Machine-learning estimates, not calculations

monoclinic HfO2 (P21/c), nearest-neighbour pair of the Na interstitial and the H_i defect / ML-estimated HSE06 / association energy for H_i(+1) + Na_i(+1) → H_i–Na_i(+2) -0.09 eV
diamond cubic Si (Fd-3m), Bi on Si's site next to interstitial Cr / surrogate HSE06 / binding energy at E_F = the valence band's top -0.31 eV
β-Ga2O3, Cl on O's site next to W on Ga's site / surrogate HSE06 / binding energy (positive if they attract) (Fermi level at mid-gap) -0.89 eV
3C-SiC, complex of substitutional aluminum on the carbon sublattice and an extra, interstitial oxygen atom / estimated HSE06 / stabilization energy of the pair in Al_C(+2) + O_i(0) → Al_C–O_i(+2) 1.72 eV